These calculated values have been blurred a little, so none is exact.

For reference, the approximate DFT-HSE06 pairing energy (positive = bound) for Fermi energy at mid-gap for a defect pair of a missing Al atom and a Si-for-Al substitution in wurtzite AlN (remark: v_Al can rearrange into a lower defect) is about 2.26 eV.
As for a defect pair of substitutional Pt and substitutional C in diamond cubic Si, the pairing energy (positive = bound) for (C_Si-Pt_Si)^0 formed from C_Si^0 + Pt_Si^0 with approximate DFT-HSE06 comes out at 0.7 eV.
Entry for 1L-MoSSe (Se side down) contacted by HfTe2: approximate r²SCAN+rVV10 work of adhesion W_adh for rigid separation = about 0.92 J m-2.
The valence band offset (MoSe2 relative to TiNBr) for the TiNBr/MoSe2 vdW heterojunction (remark: unreliable, as it has next to no gap; this method failed a lab check: barrier for holes), according to approximate r²SCAN+rVV10 with HSE06 band edges, is 1.56 eV.
Note that the approximate HSE06 with spin–orbit coupling valence band offset (In0.9375Ga0.0625As0.0625P0.9375 relative to In0.625Al0.375As0.8125P0.1875) for In0.9375Ga0.0625As0.0625P0.9375/In0.625Al0.375As0.8125P0.1875 on InP(001) is -0.01 eV.
For the site energy w.r.t. the main interface site (substituting for N, 4th GaN atomic layer) of S_N at the In0.25Ga0.75N/GaN(0001) interface (2.85×10¹⁴ per cm²), approximate DFT-r2SCAN yields 0.35 eV.
In approximate DFT-HSE06, the metastable (2+/1+) thermodynamic transition level below the conduction band edge associated with a defect pair of a Zr-for-La substitution and a Hf-for-La substitution in hexagonal La2O3 (P-3m1) is 0.88 eV.
Our approximate r²SCAN (Ansatz, on VASP's structure, k points: 4) estimate of the ΔE_seg (bulk reference) for B for Si in plane 3 (site 1, with 4 Si as neighbours) at a contact of amorphous Ti0.50Si0.50 on Si, sample 5 is -1.11 eV.
We report the approximate DFT-HSE06 energy barrier for three-dimensional migration for Au migration by the interstitial mechanism in InP (F-43m, zinc-blende, charge +1) as about 0.9 eV.
The approximate DFT-r2SCAN prediction for the migration barrier ΔE_m in all three dimensions (upper limit) of B_i diffusion in rutile TiO2 (P4_2/mnm, +3 charge state) is 1.9 eV.
